Surrogate-model predictions

Calculations on PrMg (100) [Pm-3m] on top of GeSe (100) [Pnma] with ML-r²SCAN+rVV10 (remark: this method failed a lab check: work of separation) yield a work of separation of 2.18 J m-2.

Calculations on P4/mmm K2PdCl4(201) on P42/nmc ZrO2(100) with ML-r²SCAN+rVV10 yield a work of separation of 0.55 J m-2.

Calculations on ZnTe (110) [F-43m] on top of CsO (010) [Immm] with ML-r²SCAN+rVV10 yield a work of separation of 0.3 J m-2.

Calculations on Al (111) [Fm-3m] on top of NaBiO₃ (0001) [R-3] with ML-r²SCAN+rVV10 (remark: this method failed a lab check: work of separation) yield a work of separation of 5.94 J m-2.

Calculations on RuO₂ (110) [P4₂/mnm] on top of TaNi₂ (112) [I4/mmm] with ML-r²SCAN+rVV10 yield a work of separation of 4.78 J m-2.

Calculations on Fm-3m CsF(100) on P42/mnm MgSb2O6(100) with ML-r²SCAN+rVV10 yield a work of separation of 0.35 J m-2.

Calculations on Ru₂B₃ (10-10) [P6₃/mmc] on top of FeAl₆ (100) [Cmcm] with ML-r²SCAN+rVV10 yield a work of separation of 3.46 J m-2.

With ML-r²SCAN+rVV10, we obtain for Mo₅Si₃ (110) [I4/mcm] on top of RuGa₂ (111) [Fddd] (remark: this method failed a lab check: work of separation) a work of separation of 3.12 J m-2.